1. Bi₅In₅La₂ [C2/m, #12], (403̄) facet: ML-r2SCAN+rVV10 surface energy 0.6 J/m2
2. Li3BeC2 [Cm], (100) surface: ML-r²SCAN surface energy 0.5 J/m2
3. Ba2NiUO6 [Fm-3m], (210) surface: ML-r²SCAN surface energy 1.0 J/m2
4. CaGePtSi₂Sr [Fmmm, #69], (010) facet: ML-r²SCAN surface energy 1.2 J/m2
5. Bi₂CsRb [P2₁, #4], (101̄) facet: ML-r2SCAN+D4 surface energy 0.2 J/m2
6. Hf3TiGe4O16 [P-4m2], (114) surface: ML-r²SCAN surface energy 1.4 J/m2
7. Ca₂Ga₂S₅ [Ima2, #46], (211) facet: ML-r2SCAN+rVV10 surface energy 0.7 J/m2
8. AlHo [Pm3̄m, #221], (211) facet: ML-r²SCAN surface energy 1.3 J/m2